Surrogate-model predictions

Crystal; Space group; Case; Method; Remark; Result
wurtzite ZnO; -; interstitial N atoms, q = -1; ML-estimated r2SCAN; -; hopping barrier for long-range diffusion 1.57 eV
rhombohedral LaAlO3; R-3c; Mn atom at an interstitial site beside Mn replacing an Al atom; estimated HSE06; -; binding energy of the pair in charge state +1 1.31 eV
4H-SiC; -; Ru_C-C_i pair; estimated HSE06; -; pair binding energy for a Fermi level at mid-gap 2.75 eV
tetragonal ZrO2; -; Te interstitial in the +2 charge state; surrogate r2SCAN; -; rate-limiting migration barrier 1.54 eV
ZnTe; -; W in interstitial configuration, q = 0, zinc-blende; estimated r2SCAN; -; rate-limiting migration barrier 1.07 eV
GaSb; F-43m; Ru migration by the interstitial mechanism, zinc-blende, charge +1; surrogate r2SCAN; -; diffusion barrier 0.57 eV
monoclinic HfO2; -; nearest-neighbor pair of interstitial nitrogen and a manganese atom at an interstitial site; ML-predicted HSE06; shallow levels aren't counted; -2/-3 level, VBM-referenced 4.58 eV
Si2N2O; Cmc21; single S atom replacing N in the first coordination shell of a vacant Si site; ML-estimated HSE06; shallow levels aren't counted; 0/-1 ionization level above the VBM 2.57 eV